## NiVSi2As2 in P4mm
ML-r2SCAN results
g(E_F): 0.31 per eV per atom